Ti5Rh3 (space group Im-3m) was studied in ML-r2SCAN meta-GGA, where its ħω_p equals 3.6 eV. VIn5BiPd12 (space group P3m1) was studied in ML-r2SCAN meta-GGA, where its ħω_p equals 2.9 eV. Within ML-r2SCAN meta-GGA, MnCaSi2 (space group Pmc2_1) is found to have a ħω_p of 2.1 eV. Ag4Zn4La3 (space group Immm) was studied in ML-r2SCAN meta-GGA, where its ħω_p equals 3.8 eV. PtHfLaGe2 (space group P4/nmm) was studied in ML-r2SCAN meta-GGA, where its ħω_p equals 3.1 eV. In2Rh5Np (space group P-3) was studied in ML-r2SCAN meta-GGA, where its ħω_p equals 2.4 eV. Rh2IrBi18Zr10Hf5 (space group Pnma) was studied in ML-r²SCAN+rVV10, where its ħω_p equals 2.3 eV. InAu3Ca4 (space group Pmm2) was studied in ML-r2SCAN meta-GGA, where its ħω_p equals 4.0 eV. La3In3Al (space group Cmcm) was studied in ML-r2SCAN meta-GGA, where its ħω_p equals 2.1 eV. Within ML-r2SCAN meta-GGA, Pd5Ni3Se (space group Amm2) is found to have a ħω_p of 3.0 eV. AlRh3 (space group Pm-3m) was studied in ML-r2SCAN meta-GGA, where its ħω_p equals 5.7 eV. Ti6Mg2Li2BaGe5 (space group Immm) was studied in ML-r2SCAN meta-GGA, where its ħω_p equals 1.7 eV. Within ML-r2SCAN meta-GGA, Ni3Co9MnYLa12 (space group I4mm) is found to have a ħω_p of 2.2 eV. Within ML-r2SCAN meta-GGA, Ti6LaGe2B7C2 (space group I4/mmm) is found to have a plasma energy ħω_p (r2SCAN) of 2.7 eV. Within ML-r2SCAN meta-GGA, InCoGe (space group Pnma) is found to have a ħω_p of 3.1 eV. Zn8Ti3Zr (space group P3m1) was studied in ML-r2SCAN meta-GGA, where its ħω_p equals 2.9 eV. Within ML-r2SCAN meta-GGA, Sc3Zn2Co8Pt (space group P-4m2) is found to have a ħω_p of 3.3 eV. Within ML-r²SCAN+U, Rh2NiO6 (space group P-31m) is found to have a ħω_p of 1.5 eV. Within ML-r²SCAN, from the Fermi surface, Mg3Au4Al (space group P4/mmm) is found to have a mean plasma energy ħω_p of 7.9 eV. Within ML-r2SCAN meta-GGA, Ca2CoAl4Si2 (space group I4/mmm) is found to have a ħω_p of 2.9 eV. Within ML-r2SCAN meta-GGA, CoZn6LaSn2 (space group R-3m) is found to have a ħω_p of 2.9 eV. Pd2CoBa6 (space group Pnnm) was studied in ML-r2SCAN meta-GGA, where its ħω_p equals 1.6 eV. CuHo2Y8S12 (space group Cmcm) was studied in ML-r2SCAN meta-GGA, where its ħω_p equals 3.0 eV. GaPtCu2 (space group Fmmm) was studied in ML-r2SCAN meta-GGA, where its ħω_p equals 6.1 eV.